the F1 Mo1 O2(10$\bar{1}$0) surface [P6$_{3}$/m] (from the bulk band edges) was studied in ML-HSE06, where its ionization potential equals 7.8 eV.
Within ML-r2SCAN, SrSeO$_{3}$ (strontium selenite) [Pnma] is found to have a hole mass of 2.8 m_e.
Within ML-r2SCAN+rVV10 with HSE06 band edges, monolayer GeSe on Ga(010) (remark: this method failed a lab check) is found to have an electron barrier of 0.9 eV.
Within ML-r2SCAN, B3 K2 Na3 [Pnma] is found to have a formation energy of 0.1 eV per atom.
Within ML-HSE06, the (001) surface of PtO2 [Pbca] (from the bulk band edges) is found to have an ionization potential of 8.3 eV.
Within ML-r2SCAN+rVV10, cubic Gd$_{2}$O$_{3}$ (110) on tetragonal HgCdTe$_{2}$ (100) [zincblende (110)] (remark: this method failed a lab check) is found to have a work of separation of 0.5 J/m².
Within ML-r2SCAN+rVV10 with HSE06 band edges, cubic Pd (100) on orthorhombic InOF (100) (remark: this method failed a lab check) is found to have an electron barrier of 0.3 eV.
Within ML-r2SCAN with HSE06's shift, non-crystalline Ge–Si–Se (46 at.% Ge, 26 at.% Si and 28 at.% Se) (remark: a learned potential made the glass; this method failed a lab check) is found to have a predicted Tauc gap of 0.8 eV.
Within an ML model of a learned potential, non-crystalline LaSiAlO$_{x}$ (La:Si:Al = 55:26:19) is found to have a density of 4.9 g/cm³.
Ga4 Ni4 Sc3 Sn10 [P4/nmm] was studied in ML-r2SCAN, where its plasma frequency equals 3.5 eV.
ML MoTe$_{2}$/Ag (110) was studied in ML-r2SCAN+rVV10 with HSE06 band edges (remark: this method failed a lab check), where its electron barrier equals 0.4 eV.
the Al2 Hg3 In2 K4 Mg1 S12(001) surface [C2/c] was studied in ML-r2SCAN, where its ionization potential equals 5.2 eV.
the Cu1 Fr1 Lu2 S4(001) surface [Cmcm] was studied in ML-r2SCAN+rVV10, where its surface energy equals 0.6 J/m².
Within ML-r2SCAN+D4, perovskite gadolinium scandate (remark: without LO-TO splitting) is found to have a highest zone-center phonon frequency of 666 cm⁻¹.
non-crystalline GeHfLaO$_{x}$ (Ge:Hf:La = 43:31:26) was studied in ML-r2SCAN+rVV10 (remark: a learned potential made the glass), where its Young's modulus equals 91 GPa.
A neutral vacancy on the O sublattice (V$_\text{O}$) in Co1 O4 Pd1 Sr2 [P4/mmm] (O-rich limit) was studied in ML-r2SCAN+U, where its formation energy equals 2.8 eV.
a Hf$_{0.5}$Al$_{0.5}$O$_{1.27}$N$_{0.32}$/4H-SiC stack was studied in ML-r2SCAN with hybrid band edges (remark: a learned potential made the glass; this method failed a lab check), where its electron barrier equals 0.6 eV.
Mg1 Sb2 [I4$_{1}$22] was studied in ML-r2SCAN+rVV10, where its hole mass equals 0.5 m_e.
the Cr1 O9 V3(20$\bar{2}$1) surface [P6$_{3}$/mmc] was studied in ML-r2SCAN, where its ionization potential equals 7.2 eV.
Within ML-r2SCAN+rVV10, C2/m CuAl(001) on Pm-3m RuAl(111) (remark: this method failed a lab check) is found to have a work of separation of 5.0 J/m².
Within ML-r2SCAN+rVV10, F6 K4 Mg1 [Pmn2$_{1}$] is found to have a bulk modulus of 40 GPa.
Al$_{2}$O$_{3}$ covered by crystalline Hf$_{3}$TiN$_{4}$ was studied in ML-r2SCAN (remark: a learned potential made the glass), where its unrelaxed work of separation equals 1.1 J/m².
the Ga1 Pd1 Zr1(121) surface [Pnma] was studied in ML-r2SCAN, where its work function equals 4.2 eV.
Within ML-r2SCAN, C3 Ta2 Ti1 [Immm] is found to have a resistivity at 300 K of 17 μΩ cm.
Within ML-r2SCAN, SiO$_{2}$ covered by OsRh (remark: a learned potential made the glass; this method failed a lab check) is found to have an effective work function of 4.5 eV.
Within ML-r2SCAN, La3AgZn8 [R3m] is found to have a formation energy of -0.3 eV per atom.
Within ML-r2SCAN+rVV10, Ca1 Ge1 S10 Sr8 [C2/m] is found to have a hole mass of 4 m_e.
Within ML-r2SCAN+rVV10 with HSE06 band edges, Al(001) on LiTaO3(10−10) (lithium niobate structure) is found to have an electron barrier of 0.7 eV.
Within ML-r2SCAN, the Mo$_{3}$Ge–Si (100) interface, with W segregated at the interface is found to have an interface energy of 1.2 J/m².
Mo substituting for O (Mo$_\text{O}$) in B5 O12 Tm3 [Pmna] (under the most favorable growth conditions for the defect) was studied in ML-r2SCAN with HSE06 band edges (remark: further charges may be stable), where its formation energy with Fermi level in mid gap equals 5.4 eV.
Within ML-r2SCAN, NbPd6Te [P4/mmm] is found to have a resistivity at 300 K of 43 μΩ cm.
Au1 Ba24 O36 Zr5 [P1] was studied in ML-r2SCAN, where its electronic permittivity equals 4.2.